Rough figures, taken from calculations and perturbed at random

θ-Al2O3 in C2/m, 1NN complex of Si occupying one Al site with H at an interstitial site by approximate HSE06 (remark: at or just beyond a band edge in HSE06) => ε(0/-2) above the valence band maximum 6.64 eV
monoclinic HfO2, Si replacing a Hf atom next to Zr substituting for Hf by approximate HSE06 => energy of the 0/-1 transition above the valence band top 4.91 eV